Estimates, from a fitted model

# ML-estimated electrical resistivity [μΩ cm]; ML-estimated Debye temperature [K]; ML-estimated hardness [GPa]
BiO2Sr: 36.1, 249, 3.15
CeSi2Fe2: 133, 398, 7.9
TiGe2O: 126, 370, 5.4
TbIr2Ge2: 54, 265, 6.0
Mn3FeN (No. 221): 143, 487, 8.8
Cr2GeN: 80, 486, 4.00
NbSi12: 45.2, 582, 9.6
HfTi2: 54, 286, 2.76
TbMn2Ge2: 127, 341, 4.51
HfZrTaNbC3.6B0.4: 53, 557, 20.5
La0.4Nd0.6Cd: 63, 177, 1.19
CsDy(FeP)4: 110, 364, 6.7
AuPdRu2: 15.2, 330, 2.16
LaSi3: 46.8, 405, 5.1
HfTmZr: 60, 216, 1.57
TaRe2: 81, 292, 10.6
Mo2PO: 82, 410, 10.8
LuAlAg2: 25.5, 210, 2.65
Sr5Pb3Ru: 157, 167, 1.85
AsGeTa: 196, 390, 5.8
Nb21Cr2Pd18: 41.2, 310, 4.51
P4/nmm NaAl0.98Ga0.02Si: 1948, 376, 2.36
YCrSb3: 103, 227, 3.13
Ce4Mn2InPd4: 149, 183, 3.45